Properties predicted by machine learning for known or invented materials (not simulated directly).

Task: estimate the ML-DFT (r2SCAN) result for Pd₉Mn₇ (space group I4/mmm, no. 139).
Answer: average linear thermal expansivity at T = 300 K 12.8 10⁻⁶/K

Q: What does ML-DFT (r2SCAN) give for Cu₃SbS₄ (space group P2/c, no. 13)?
A: The average linear thermal expansivity at T = 300 K is 14.3 10⁻⁶/K.

Task: estimate the ML-r2SCAN+rVV10 result for VTe2 (space group C2/m).
Answer: average linear thermal expansivity at T = 300 K 15.9 10⁻⁶/K

Q: What does ML-DFT (r2SCAN) give for NbLi₇O₆ (space group P1, no. 1)?
A: The average linear thermal expansivity at T = 300 K is 19.0 10⁻⁶/K.